the R$\bar{3}$m Bi$_{2}$Se$_{3}$(0001)/Cmcm CaPtO$_{3}$(110) interface was studied in ML-r²SCAN+rVV10 with HSE06 band edges, where its VBM of Bi$_{2}$Se$_{3}$ relative to CaPtO$_{3}$ equals 0.1 eV.
the R$\bar{3}$m NiCl$_{2}$(0001)/Pnma SrZnO$_{2}$(001) interface was studied in ML-r²SCAN+rVV10 with HSE06 band edges, where its VBM of NiCl$_{2}$ relative to SrZnO$_{2}$ equals -1.7 eV.
the Fd$\bar{3}$m Mg$_{2}$GeO$_{4}$(110)/Fm$\bar{3}$m BaF$_{2}$(110) interface was studied in ML-r²SCAN+rVV10 with HSE06 band edges, where its VBM of Mg$_{2}$GeO$_{4}$ relative to BaF$_{2}$ equals 1.9 eV.
the Ima2 Ba$_{2}$In$_{2}$O$_{5}$(100)/P$\bar{4}$m2 CdZnTe$_{2}$(001) [zincblende (100)] interface was studied in ML-r²SCAN+rVV10 with HSE06 band edges, where its VBM of Ba$_{2}$In$_{2}$O$_{5}$ relative to CdZnTe$_{2}$ equals -0.4 eV.
the R$\bar{3}$m NaYS$_{2}$(10$\bar{1}$1)/R3m InSe(0001) interface was studied in ML-r²SCAN+rVV10 with HSE06 band edges, where its VBM of NaYS$_{2}$ relative to InSe equals -0.3 eV.
the F$\bar{4}$3m InP(110)/R$\bar{3}$m Ba$_{3}$As$_{2}$O$_{8}$(0001) interface, fit 2 was studied in ML-r²SCAN+rVV10 with HSE06 band edges, where its VBM of InP relative to Ba$_{3}$As$_{2}$O$_{8}$ equals 1.7 eV.
the P$\bar{3}$1m SrSb$_{2}$O$_{6}$(11$\bar{2}$0)/P$\bar{6}$2m CaAgAs(10$\bar{1}$0) interface was studied in ML-r²SCAN+rVV10 with HSE06 band edges, where its VBM of SrSb$_{2}$O$_{6}$ relative to CaAgAs equals -4.2 eV.
the F$\bar{4}$3m CdTe(110)/Pnma GeSe(100) interface was studied in ML-r²SCAN+rVV10 with HSE06 band edges, where its VBM of CdTe relative to GeSe equals -0.6 eV.
the Cmcm Ta$_{3}$N$_{5}$(001)/P4/nmm BiOF(001) interface was studied in ML-r²SCAN+rVV10 with HSE06 band edges, where its VBM of Ta$_{3}$N$_{5}$ relative to BiOF equals 2.7 eV.
the C2/c Bi$_{2}$Se$_{3}$O$_{10}$(100)/P4$_{2}$/mnm TiO$_{2}$(101) interface was studied in ML-r²SCAN+rVV10 with HSE06 band edges, where its VBM of Bi$_{2}$Se$_{3}$O$_{10}$ relative to TiO$_{2}$ equals -1.0 eV.
Within ML-r²SCAN+rVV10 with HSE06 band edges, F-43m GaAs(111)B on Pca21 HfO2(100) is found to have a VBM of GaAs relative to HfO$_{2}$ of 4.2 eV.
the Fm$\bar{3}$m KF(100)/P4/nmm BiOF(001) interface was studied in ML-r²SCAN+rVV10 with HSE06 band edges, where its VBM of KF relative to BiOF equals -1.2 eV.
the R$\bar{3}$c Ba$_{3}$W$_{2}$O$_{9}$(01$\bar{1}$2)/R32 Ga$_{7}$Te$_{10}$(01$\bar{1}$2) interface was studied in ML-r²SCAN+rVV10 with HSE06 band edges, where its VBM of Ba$_{3}$W$_{2}$O$_{9}$ relative to Ga$_{7}$Te$_{10}$ equals -3.1 eV.
the P4/nmm Bi$_{2}$OS$_{2}$(001)/R$\bar{3}$m La$_{2}$GeI$_{2}$(0001) interface was studied in ML-r²SCAN+rVV10 with HSE06 band edges, where its VBM of Bi$_{2}$OS$_{2}$ relative to La$_{2}$GeI$_{2}$ equals -0.3 eV.
the Pna2$_{1}$ MgGeN$_{2}$(010)/P6$_{3}$/mmc MoTe$_{2}$(0001) interface, fit 2 was studied in ML-r²SCAN+rVV10 with HSE06 band edges, where its VBM of MgGeN$_{2}$ relative to MoTe$_{2}$ equals -1.3 eV.
the Pnma SrZnO$_{2}$(001)/P6$_{1}$ In$_{2}$Se$_{3}$(10$\bar{1}$0) interface was studied in ML-r²SCAN+rVV10 with HSE06 band edges, where its VBM of SrZnO$_{2}$ relative to In$_{2}$Se$_{3}$ equals -1.1 eV.
the Pm$\bar{3}$m BaSnO$_{3}$(100)/R$\bar{3}$m RbTbSe$_{2}$(10$\bar{1}$1) interface was studied in ML-r²SCAN+rVV10 with HSE06 band edges (remark: 4f levels left out), where its VBM of BaSnO$_{3}$ relative to RbTbSe$_{2}$ equals -1.7 eV.
Within ML-r²SCAN+rVV10 with HSE06 band edges, the Fd$\bar{3}$m Ca$_{2}$Ta$_{2}$O$_{7}$(110)/P6$_{3}$/mmc WSe$_{2}$(0001) interface is found to have a VBM of Ca$_{2}$Ta$_{2}$O$_{7}$ relative to WSe$_{2}$ of -0.6 eV.
Fm-3m SnTe(100) on F-43m TiNiSn(110) was studied in ML-r²SCAN+rVV10 with HSE06 band edges, where its VBM of SnTe relative to TiNiSn equals 0.5 eV.
Within ML-r²SCAN+rVV10 with HSE06 band edges, P63/mmc MoTe2(0001) on P42/mmc PtS(110) is found to have a VBM of MoTe$_{2}$ relative to PtS of 0.1 eV.
Pnma Sb2Se3(100) on I-42d AgAlSe2(110) was studied in ML-r²SCAN+rVV10 with HSE06 band edges, where its VBM of Sb$_{2}$Se$_{3}$ relative to AgAlSe$_{2}$ equals 0.1 eV.
Within ML-r²SCAN+rVV10 with HSE06 band edges, P-4m2 AlInAs2(100) [zincblende (110)] on Pmc21 AlGaN2(100) [wurtzite (11-20)] is found to have a VBM of AlInAs$_{2}$ relative to AlGaN$_{2}$ of 1.7 eV.
Within ML-r²SCAN+rVV10 with HSE06 band edges, the Pnma NdBO$_{3}$(011)/Cmc2$_{1}$ K$_{2}$Se$_{3}$(110) interface (remark: 4f levels left out) is found to have a VBM of NdBO$_{3}$ relative to K$_{2}$Se$_{3}$ of -1.8 eV.
Within ML-r²SCAN+rVV10 with HSE06 band edges, the R$\bar{3}$ Ba$_{2}$BiSbO$_{6}$(01$\bar{1}$2)/R3m GeTe(11$\bar{2}$0) interface is found to have a VBM of Ba$_{2}$BiSbO$_{6}$ relative to GeTe of -1.2 eV.